Estimated by a model fitted to DFT

formula	method	remark	result
Ce(111) on Al-ended Ti2AlN(0001) (211 MAX structure)	estimated r2SCAN+rVV10	this method has passed no lab check, and failed one on pairs that react	work of separation (WoS) 2.53 J/m^2
cubic Ta₃Al₂C (100) on top of cubic Sc₄C₃ (100)	estimated r2SCAN+rVV10	this method failed a lab check: work of separation	work of interfacial separation 3.65 J/m^2
orthorhombic CrB (111) on top of orthorhombic Ti₆Ge₅ (110)	estimated r2SCAN+rVV10	-	work of interfacial separation 3.89 J/m^2
cubic Fe₃O₄ (100) on top of cubic Pd₃Sn (110)	estimated r2SCAN+rVV10	-	work of interfacial separation 1.73 J/m^2
tetragonal Fe₂B (001) on top of orthorhombic OsP₂ (010)	estimated r2SCAN+rVV10	this method failed a lab check: work of separation	work of interfacial separation 3.69 J/m^2
cubic MgAg (111) on top of cubic BaSnO₃ (110)	estimated r2SCAN+rVV10	this method failed a lab check: work of separation	work of interfacial separation 1.96 J/m^2
cubic Nb₃Sn (111) on top of cubic Ir (111)	estimated r2SCAN+rVV10	-	work of interfacial separation 4.9 J/m^2
orthorhombic V₂C (110) on top of sillenite Bi₁₂SiO₂₀ (110)	estimated r2SCAN+rVV10	this method failed a lab check: work of separation	work of interfacial separation 3.55 J/m^2